- Pb₀.₅Ca₀.₅SnO₃/NaSbO₃ interface, strained to Ca₀.₅Pb₀.₅Zr₀.₅Ge₀.₅O₃ (001): an ML model of a dielectric-dependent hybrid + spin-orbit coupling (remark: this method failed a lab check) Ec(NaSbO₃) - Ec(Ca₀.₅Pb₀.₅SnO₃) -1.8 eV
- Ba₀.₅Sr₀.₅Sn₀.₂₅Ge₀.₇₅O₃/La₀.₅Y₀.₅Al₀.₂₅Sc₀.₇₅O₃ interface, strained to SrTiO₃ (001): an ML model of a dielectric-dependent hybrid + spin-orbit coupling (remark: this method failed a lab check) Ec(La₀.₅Y₀.₅Al₀.₂₅Sc₀.₇₅O₃) - Ec(Ba₀.₅Sr₀.₅Sn₀.₂₅Ge₀.₇₅O₃) 3.9 eV
- Sr₀.₅Ca₀.₅Zr₀.₅Ti₀.₅O₃/Y₀.₅La₀.₅ScO₃ interface, strained to Ba₀.₅Sr₀.₅ZrO₃ (001): an ML model of a dielectric-dependent hybrid + spin-orbit coupling (remark: this method failed a lab check) Ec(La₀.₅Y₀.₅ScO₃) - Ec(Sr₀.₅Ca₀.₅Zr₀.₅Ti₀.₅O₃) 1.8 eV
- LaScO₃/Sr₀.₅Ba₀.₅TiO₃ interface, strained to PbSnO₃ (001): an ML model of a dielectric-dependent hybrid + spin-orbit coupling (remark: this method failed a lab check) Ec(Ba₀.₅Sr₀.₅TiO₃) - Ec(LaScO₃) -2.6 eV